# Neural-network predictions for possibly hypothetical materials

## Zn0.125Cd0.875S0.125Se0.875/aluminum antimonide heterostructure on InAs0.0625P0.9375(001)
ML-HSE06 + SOC results
remark: this method failed a lab check
hole barrier from Zn0.125Cd0.875S0.125Se0.875 into AlSb: -1.4 eV

## Ba6PtHf5O18 (space group R-3m), at 300 K
ML-r²SCAN results
lattice thermal conductivity without isotope scattering: 4 W/(m·K)

## monolayer MoSSe (Se side down) on Cu3Au(111)
ML-r2SCAN+rVV10 with HSE06 band edges results
remark: this method failed a lab check
barrier height Φ_Bn: 0.8 eV

## silicon(001)/ZrOs interface
ML-r²SCAN results
interface energy per unit area: 0.7 J m⁻²

## crystalline AlTc on amorphous Al2O3
ML-r²SCAN results
remark: a learned potential made the glass; this method failed a lab check
effective work function (EWF): 4.3 eV

## PBO3 (space group P2_1/m)
ML-r2SCAN+U results
bulk modulus B_0: 28 GPa

## germanium(001)/osmium diboride interface
ML-r2SCAN with HSE06 band edges results
remark: this method failed a lab check
barrier height Φ_Bn: 0.5 eV

## ErSi2 (space group P6/mmm)
ML-r²SCAN results
average linear thermal expansion coefficient at room temperature: 19 10⁻⁶/K

## ZnxCd1−xSe (x = 0.1875)/In0.6875Ga0.3125As0.25P0.75 heterostructure on InP(001)
ML-HSE06 + SOC results
remark: this method failed a lab check
electron barrier from Zn0.1875Cd0.8125Se into In0.6875Ga0.3125As0.25P0.75: 0.2 eV

## GaAs1−xPx (x = 0.0625)/AlAs1−xPx (x = 0.125) heterostructure on GaP(001)
ML-HSE06 + SOC results
remark: this method failed a lab check
electron barrier from GaAs0.9375P0.0625 into AlAs0.875P0.125: -0.5 eV

## lanthanum(111) coating on lanthanum aluminate (10−14) (rhombohedral perovskite type)
ML-r2SCAN+rVV10 with HSE06 band edges results
barrier height Φ_Bn: 0.9 eV

## monolayer HfS2 on Mg(0001)
ML-r2SCAN+rVV10 with HSE06 band edges results
remark: this method failed a lab check
barrier height Φ_Bn: 0.3 eV

## Sn0.7Ti0.23Ga0.07O1.96 glass
ML-r2SCAN+rVV10 results
remark: a learned potential made the glass
ρ: 6.0 g/cm3

## Bi3Ni on amorphous ZrO2
ML-r²SCAN results
remark: a learned potential made the glass
work of separation with slabs frozen at the interface geometry: 0.1 J m⁻²

## GaAs0.125P0.5625Sb0.3125/MgS1−xTex (x = 0.125) heterostructure on InP(001)
ML-HSE06 + SOC results
remark: this method failed a lab check
electron barrier from GaAs0.125P0.5625Sb0.3125 into MgS0.875Te0.125: 0.5 eV

## NaSr4B3N6 (space group Im-3m)
ML-r²SCAN results
average lattice thermal conductivity κ_L at room temperature without isotope scattering (Boltzmann transport equation, r2SCAN): 4 W/(m·K)